{"compound": "Mo(110)/LaInO3(001)", "method": "ML-r²SCAN+rVV10 with HSE06 band edges", "Schottky barrier Φn [eV]": 0.83}
{"compound": "CuAu(101)/YAlO3(001)", "method": "ML-r²SCAN+rVV10 with HSE06 band edges", "Schottky barrier Φn [eV]": 3.84}
{"compound": "Ni(001)/La-terminated La2SiO5(010)", "method": "ML-r²SCAN+rVV10 with HSE06 band edges", "Schottky barrier Φn [eV]": 2.45}
{"compound": "Ru(0001)/MgSiN2(100)", "method": "ML-r²SCAN+rVV10 with HSE06 band edges", "Schottky barrier Φn [eV]": 3.22}
{"compound": "Os(0001)/ZnAl2O4(001)", "method": "ML-r²SCAN+rVV10 with HSE06 band edges", "Schottky barrier Φn [eV]": 2.87}
{"compound": "Ag(001)/KMgF3(110)", "method": "ML-r²SCAN+rVV10 with HSE06 band edges", "Schottky barrier Φn [eV]": 3.33}
{"compound": "Mo(110)/BeAl2O4(100)", "method": "ML-r²SCAN+rVV10 with HSE06 band edges", "Schottky barrier Φn [eV]": 4.62}
{"compound": "Ta(110)/Sc2Si2O7(111)", "method": "ML-r²SCAN+rVV10 with HSE06 band edges", "Schottky barrier Φn [eV]": 1.85}
{"compound": "CoAl(110)/ZnAl2O4(001)", "method": "ML-r²SCAN+rVV10 with HSE06 band edges", "Schottky barrier Φn [eV]": 2.46}
{"compound": "Zn(0001)/ZnGa2O4(001)", "method": "ML-r²SCAN+rVV10 with HSE06 band edges", "Schottky barrier Φn [eV]": 0.79}
{"compound": "Ga(010) on HfO2(111) (baddeleyite structure)", "method": "ML-r²SCAN+rVV10 with HSE06 band edges", "Schottky barrier Φn [eV]": 1.72}
{"compound": "Cr(110)/Pb-terminated PbTiO3(100)", "method": "ML-r²SCAN+rVV10 with HSE06 band edges", "Schottky barrier Φn [eV]": 0.63}